a Ti10CuAgSb6(10-10) slab (space group P6_3/mcm, hexagonal) was studied in ML-DFT (r2SCAN), where its energy of adsorption of NH3 (r²SCAN meta-GGA) equals -1.3 eV.
Within ML-hybrid DFT (HSE06), Rb4PdP2S8 (space group P-1, triclinic) is found to have an estimated energy band gap of 2.9 eV.
Within ML-r²SCAN+rVV10, amorphous 45SnO2–38ZnO–17SiO2 (mol%) (remark: a learned potential made the glass) is found to have a mass density (ρ) of 5.6 g/cm^3.
Within ML-DFT-PBEsol, a Dy4HfP3Pt(100) slab (space group I4_1md, tetragonal) is found to have a surface energy γ of 1.2 J/m².
Within ML-DFT (r2SCAN), Li4Al7GaCu4S16 (space group P-1, triclinic) is found to have a ΔHf of -1.1 eV/atom.
Antimony incorporated on the germanium sublattice (Sb_Ge) in Dy3CuGeSe7 (space group P6_3, hexagonal) was studied in ML-hybrid DFT (HSE06) (remark: further charges may be stable; 4f levels left out), where its ε(0/-) − Ev equals 1.4 eV.
Within ML-DFT (r2SCAN), CsIO4 (space group Pnma) is found to have a low-frequency dielectric constant of 5.7.
Within ML-DFT (r2SCAN), the (001) surface of La4Nd4TiGa2AuO2 (space group I4/mmm) is found to have a surface energy γ of 0.7 J/m².
Within ML-DFT (r2SCAN), a Ru2Si/InAs(100) Schottky contact is found to have an interface energy per unit area of 1.1 J/m².
a film of Sb(0001) on YVO4(110) (zircon structure) was studied in ML-r²SCAN+rVV10 with HSE06 band edges, where its ΦBn equals 0.4 eV.
Within ML-DFT (r2SCAN), amorphous Ta71Nb17La6Zr6 oxide (remark: a learned potential made the glass) is found to have a zero-frequency dielectric constant of 20.
Within ML-r²SCAN and r²SCAN+rVV10, Cs3Rb2Li5Se5 (space group P1, triclinic) is found to have an ε∞ of 3.8.
Nickel incorporated on the zinc sublattice (Ni_Zn) in Zn3TeS2 (space group Cc, monoclinic) was studied in ML-r²SCAN with HSE06 band edges (remark: further charges may be stable), where its ε(0/-) − Ev equals 1.7 eV.
AgCd2BO4 (space group I-42m) was studied in ML-DFT (r2SCAN), where its optical dielectric constant calculated with r2SCAN equals 4.9.
Hg0.4375Zn0.1875Mg0.375S/HgZnSe (12.5% Hg), strained to GaAs (001) was studied in ML-HSE06 with spin–orbit coupling (remark: this method failed a lab check), where its valence band offset ΔEv (positive if lower in Hg0.125Zn0.875Se) equals -0.7 eV.
Within ML-DFT (r2SCAN), largely disordered Tl3Ir on amorphous HfO2 (remark: a learned potential made the glass; this method failed a lab check) is found to have a Φm,eff of 4.0 eV.
a HfNi2Si2/BAs(001) Schottky contact was studied in ML-DFT (r2SCAN), where its interface energy per unit area equals 1.3 J/m².
amorphous 36.2Sc2O3–42.5MgO–21.3Y2O3 (mol%) was studied in an ML model of a learned potential, where its mass density (ρ) equals 4.1 g/cm^3.
Within ML-hybrid DFT (HSE06), orthorhombic scandium(III) molybdate is found to have an estimated energy band gap of 5.2 eV.
Within ML-r²SCAN+rVV10, a film of Zn(0001) on BeAl2O4(100) (olivine structure) (remark: this method failed a lab check) is found to have a work of separation (WoS) of 1.2 J/m².
Ga6PtO (space group Pm-3, cubic) was studied in ML-DFT (r2SCAN), where its plasma frequency equals 4.2 eV.
Within ML-r²SCAN with HSE06 band edges, a sulfur antisite on the zinc site (S_Zn) in ordered ZnSe0.875S0.125 (space group F-43m, cubic) (remark: further charges may be stable) is found to have an ε(0/-) − Ev of 1.7 eV.
Pt5CuIn4 (space group Pmm2, orthorhombic) was studied in ML-DFT (r2SCAN), where its elastic shear modulus equals 47 GPa.
Within ML-DFT (r2SCAN), Sr2PtP3 (space group Fmmm, orthorhombic) is found to have a ΔHf of -1.1 eV/atom.
Within ML-r²SCAN+rVV10, LiBeGa3O6 (space group I-42d, tetragonal) is found to have a ΔHf of -2.3 eV/atom.
Mo5Si3(110) on AlP(110) was studied in ML-r²SCAN+rVV10 with HSE06 band edges (remark: this method failed a lab check), where its ΦBn equals 0.7 eV.
YRh2 on Ga2AsP(110) was studied in ML-r²SCAN with HSE06 band edges (remark: this method failed a lab check), where its ΦBn equals 1.0 eV.
Within ML-hybrid DFT (HSE06), BaLuHO2 (space group P2_12_12_1, orthorhombic) is found to have an ε∞ of 3.9.
Within an ML model of a learned potential, amorphous Ga18Ge32Se50 is found to have a mass density (ρ) of 4.7 g/cm^3.
a Ti6C5(131) slab (space group C2/m, monoclinic) was studied in ML-DFT (r2SCAN), where its work function equals 4.0 eV.
Within ML-r²SCAN+rVV10, the Mo–Ru antisite pair in MoRuF7 (space group P2_1/c, monoclinic) (charge: 0) is found to have an antisite pair formation energy (nearby sites) of 0.4 eV.
LiMnAs2O7 (space group P2_1, monoclinic) was studied in ML-r²SCAN+U, where its estimated energy band gap equals 1.6 eV.